Estimated by a model fitted to DFT

crystal  space group  system  functional  migration barrier [eV]
ZrO<sub>2</sub>  #14  interstitial copper diffusion, monoclinic, q=0  surrogate HSE06  1.87
GaN  P63mc  I migration by the vacancy mechanism, wurtzite, on N's site, paired with a vacancy of N, charge +1  estimated r²SCAN  4.42
GeO<sub>2</sub>  #136  interstitial carbon diffusion, rutile, q=+4  ML-r²SCAN  1.23
ordered In<sub>0.5</sub>Ga<sub>0.5</sub>As  #115  interstitial titanium diffusion, ordered zinc-blende, q=+3  surrogate r²SCAN  1.24
SiC  #186  Vac<sub>Si</sub>-mediated Mo<sub>Si</sub> diffusion, 4H, q=-2  ML-predicted r²SCAN  3.95
GaP  F-43m  Ge migration by the interstitial mechanism, zinc-blende, charge +2  ML-predicted HSE06  1.43
Sc<sub>2</sub>O<sub>3</sub>  #206  interstitial manganese diffusion, bixbyite, q=0  estimated HSE06  0.83
CdTe  #216  interstitial tantalum diffusion, zinc-blende, q=+3  ML-estimated HSE06  1.31